ML-r2SCAN+rVV10 gives SnZnInOx glass (Sn:Zn:In = 66:17:17) (remark: a learned potential made the glass) a formation energy of -1.73 eV/atom. ML-r2SCAN with hybrid band edges gives amorphous Sm0.8Si0.2O1.37N0.15 on GaN (remark: a learned potential made the glass; this method failed a lab check; 4f levels left out) an electron barrier of 1.71 eV. ML-r2SCAN with HSE06 band edges predicts that lithium replacing magnesium in trigonal magnesium zinc oxide Mg2ZnO3 in P-3m1, no. 164 (remark: further charges may be stable) has a transition level above valence band (0/-1) of 0.92 eV. ML-r²SCAN predicts that a dilute Ru solute in rhodium (Rh) has a heat of solution from its element of 0.11 eV. ML-r2SCAN+rVV10 gives a neutral vacancy on the selenium sublattice in orthorhombic magnesium beryllium selenide MgBe2Se3 in Fdd2, no. 43 (Se-rich) a defect formation energy of 4.56 eV. ML-r2SCAN+rVV10 with HSE06 band edges predicts that P21/c Ca3WO6(10-1) on P63/mmc BaAgP(10-10) has a valence offset (film less substrate) of -3.81 eV. ML-r2SCAN with HSE06's shift gives Se0.63As0.32Ag0.05 glass (remark: a learned potential made the glass; this method failed a lab check) an estimated Tauc gap of 1.35 eV. ML-HSE gives arsenic replacing sulfur in orthorhombic lithium platinum sulfide Li2PtS2 in Cmc21, no. 36 (remark: further charges may be stable) a transition level above valence band (+1/0) of 0.31 eV.